| compound | space group | case | method | remark | ionization potential [eV] |
|---|---|---|---|---|---|
| Pd6Ga2S9 | F222 | (313) surface | ML-r2SCAN | - | 5.72 |
| Li6Mn2ON2Se | #7 | (010) slab | ML-r2SCAN | - | 2.70 |
| YCoS3 | #62 | (121) slab | ML-r²SCAN+rVV10 | - | 5.59 |
| NaCrTiO4 | Pmc21 | (120) surface | ML-r²SCAN+U | - | 4.88 |
| Cs5O2F | #63 | (110) slab | ML-r2SCAN | - | 1.74 |
| LuMgAlSe4 | #74 | (001) slab | ML-r²SCAN+rVV10 | - | 5.98 |
| NdBi2O4Cl | #165 | (0001) slab | ML-r2SCAN | 4f levels left out | 7.17 |
| KLiZnF4 | #173 | (10-10) slab | ML-r2SCAN | - | 6.94 |
| Ga2TeS4 | #132 | (001) slab | ML-r2SCAN | - | 5.61 |
| Na2CaAl4Si4O16 | #45 | (111) slab | ML-r2SCAN | - | 5.98 |
| Zn2Be3Te5 | Cmc21 | (310) surface | ML-r²SCAN+rVV10 | - | 5.53 |
| AgMgBiTe3 | #122 | (110) slab | ML-r²SCAN+rVV10 | - | 5.30 |
| Tl4OBr2 | #11 | (001) slab | ML-r2SCAN | - | 5.18 |
| Ba4La2TaSbO12 | #3 | (021) slab | ML-r2SCAN | - | 4.09 |
| Li2CeF6 | #162 | (0001) slab | ML-r2SCAN | - | 9.91 |
| SrLaInO4 | #29 | (100) slab | ML-r2SCAN | - | 4.53 |
| CuAlSn2P4 | #121 | (102) slab | ML-r2SCAN | - | 5.20 |
| Al2O2Se | #139 | (103) slab | ML-r²SCAN+rVV10 | - | 5.39 |
| Ce10AsP7H16 | P-1 | (001) surface | ML-r2SCAN | - | 4.14 |
| Co2Mn3O8 | #31 | (010) slab | ML-r2SCAN | - | 6.05 |
| K4Ba2La2Se5S6 | #6 | (141) slab | ML-r²SCAN+rVV10 | - | 4.14 |
| CuNi7Ta16O48 | #2 | (100) slab | ML-r²SCAN+U | - | 6.91 |
| Mg2TeSe | #160 | (11-20) slab | ML-r2SCAN | - | 5.98 |
| LaBO3 | R-3c | (10-14) surface | ML-r2SCAN | - | 5.83 |
| PmOF2 | #2 | (011) slab | ML-r²SCAN+rVV10 | 4f levels left out | 6.26 |
| Cs2Cr4S7 | #14 | (10-2) slab | ML-r²SCAN+rVV10 | - | 3.58 |
| Sr3ZrF10 | #63 | (221) slab | ML-r2SCAN | - | 8.52 |
| Cd6Te5S | #12 | (131) slab | ML-r²SCAN+rVV10 | - | 5.20 |
| GaBiS | #62 | (001) slab | ML-LDA | - | 5.28 |
| Pr2ZnGeO6 | #148 | (10-14) slab | ML-r2SCAN | 4f levels left out | 6.34 |
| Fe2Mn3O8 | #12 | (100) slab | ML-r²SCAN+U | - | 4.96 |
| Mg2Zn3SeS4 | #8 | (111) slab | ML-r2SCAN | - | 6.33 |